CaCu3Se4 (space group P-43m) was studied in ML-DD-r2SCANH with spin-orbit coupling, where its estimated band gap equals 0.81 eV.
Within ML-HSE06 hybrid DFT, Sr$_{6}$HfO$_{8}$ (space group C2) is found to have an estimated band gap of 5.12 eV.
NpPSe (space group P21/m) was studied in ML-HSE06 hybrid DFT, where its estimated band gap equals 0.00 eV.
Li$_{2}$CdSiSe$_{3}$S (space group Cm) was studied in ML-HSE06 hybrid DFT, where its estimated band gap equals 3.11 eV.
Within ML-HSE06 hybrid DFT, Sb$_{4}$(BiO$_{4}$)(PO$_{4}$)$_{3}$ (space group Cm) is found to have an estimated band gap of 4.21 eV.
Pr2Si2S7 (space group P21/c) was studied in ML-HSE06+D3 (remark: 4f levels left out), where its estimated band gap equals 3.35 eV.
Within ML-HSE06 hybrid DFT, Al$_{7}$ZnGa$_{9}$Co$_{9}$ (space group P4mm) is found to have an estimated band gap of 0.00 eV.
SrRh$_{2}$O$_{4}$ (space group Pnma) was studied in ML-HSE06 hybrid DFT, where its estimated band gap equals 2.81 eV.
Within ML-HSE06 hybrid DFT, CsZnVP$_{6}$O$_{18}$ (space group P1) is found to have an estimated band gap of 3.47 eV.
Li$_{4}$Y$_{3}$InCl$_{16}$ (space group P-4) was studied in ML-HSE06 hybrid DFT, where its estimated band gap equals 4.97 eV.
Ca$_{2}$SnTe$_{3}$ (space group P-3m1) was studied in ML-HSE06+D3, where its estimated band gap equals 1.64 eV.
Within ML-HSE06 hybrid DFT, CsLiSiB$_{4}$O$_{9}$ (space group P2$_{1}$/m) is found to have an estimated band gap of 7.18 eV.